Surrogate-model predictions

Calculations on I4/mcm Fe2B(001) on Pnnm OsP2(010) with ML-predicted r2SCAN+rVV10 (remark: this method failed a lab check: work of separation) yield a separation work of 3.7 J/m2.